Surrogate-model predictions

Formula; Symmetry; Case; Functional; Remark; Result
low quartz (SiO2); -; O–Cu complex (O(i)–Cu(i)); ML-hybrid DFT (HSE06); shallow levels aren't counted; E(2+/+) - E_VBM 0.74 eV
monoclinic HfO2; -; Cu–W complex (Cu(i)–W(Hf)); ML-estimated hybrid DFT (HSE06); shallow levels aren't counted; E(4+/3+) - E_VBM 1.73 eV
beta-Ga2O3; -; Ni–S complex (Ni(i)–S(O)); ML-estimated hybrid DFT (HSE06); shallow levels aren't counted; E(+/0) - E_VBM 3.24 eV
4H-SiC; #186; Sb–P complex (Sb(C)–P(Si)); ML-estimated hybrid DFT (HSE06); shallow levels aren't counted; E(2+/0) - E_VBM 2.64 eV
InGaZnO4; P2/m; Be on In's site next to W on In's site, an ordered alloy; estimated hybrid DFT (HSE06); shallow levels aren't counted; E(2+/+) - E_VBM 2.45 eV
monoclinic ZrO2; -; W–Ga complex (W(Zr)–Ga(Zr)); surrogate hybrid DFT (HSE06); shallow levels aren't counted; E(+/0) - E_VBM 3.24 eV
bixbyite In2O3; #206; N–Ca complex (N(i)–Ca(In)); ML-estimated hybrid DFT (HSE06); shallow levels aren't counted; E(0/-) - E_VBM 2.54 eV
BN; F-43m; Li on B's site next to Na on B's site; ML-hybrid DFT (HSE06); shallow levels aren't counted; E(-/2-) - E_VBM 2.25 eV
wurtzite GaN; -; P–Cu complex (P(N)–Cu(Ga)); estimated hybrid DFT (HSE06); shallow levels aren't counted; E(-/2-) - E_VBM 2.18 eV
zinc blende Si0.5Ge0.5; -; Li–P complex (Li(i)–P(Ge)), ordered alloy phase; ML-predicted hybrid DFT (HSE06); shallow levels aren't counted; E(2+/0) - E_VBM 0.79 eV
monoclinic ordered Hf0.5Zr0.5O2; #7; Zn–Ga complex (Zn(Zr)–Ga(Hf)), ordered alloy phase; surrogate hybrid DFT (HSE06); shallow levels aren't counted; E(-/3-) - E_VBM 1.5 eV
cuprite (Cu2O); -; vanadium interstitial defect complexed with substitutional W on the Cu site; ML-estimated hybrid DFT (HSE06); shallow levels aren't counted; E(2+/+) - E_VBM 0.57 eV
diamond cubic Si; Fd-3m; B on Si's site next to O on Si's site; surrogate hybrid DFT (HSE06); shallow levels aren't counted; E(+/0) - E_VBM 0.62 eV
β-Si3N4; #176; vacancy–Te complex (Vac(Si)–Te(N)); ML-estimated hybrid DFT (HSE06); shallow levels aren't counted; E(2-/3-) - E_VBM 3.51 eV
cubic C; #227; S–Cl complex (S(C)–Cl(C)); surrogate hybrid DFT (HSE06); shallow levels aren't counted; E(-/2-) - E_VBM 4.95 eV
α-Al2O3; #167; vacancy–Fe complex (Vac(Al)–Fe(Al)); ML-hybrid DFT (HSE06); shallow levels aren't counted; E(3-/4-) - E_VBM 5.61 eV
3C-GaP; -; Re–C complex (Re(Ga)–C(Ga)); surrogate hybrid DFT (HSE06); shallow levels aren't counted; E(0/-) - E_VBM 1.62 eV
rhombohedral AlLaO3; #167; Fe–C complex (Fe(Al)–C(O)); ML-predicted hybrid DFT (HSE06); shallow levels aren't counted; E(6+/4+) - E_VBM 1.76 eV
zinc-blende ZnS; F-43m; Ga on Zn's site next to Y on Zn's site; ML-hybrid DFT (HSE06); shallow levels aren't counted; E(2+/0) - E_VBM 2.61 eV
wurtzite ZnO; #186; Si–As complex (Si(Zn)–As(Zn)); estimated hybrid DFT (HSE06); shallow levels aren't counted; E(4+/3+) - E_VBM 0.6 eV
C-type Y2O3; -; C–Cu complex (C(i)–Cu(Y)); estimated hybrid DFT (HSE06); shallow levels aren't counted; E(3-/4-) - E_VBM 4.88 eV